These calculated values have been blurred a little, so none is exact

Formula; System; Functional; Remark; (2-/3-) thermodynamic transition level above the valence band edge [eV]
m-hafnium dioxide; Lu_Hf–Si_Hf; approximate DFT-HSE06; "some electrons of Lu_Hf–Si_Hf(-2) may be the host's own; some electrons of Lu_Hf–Si_Hf(-3) may be the host's own"; 5.44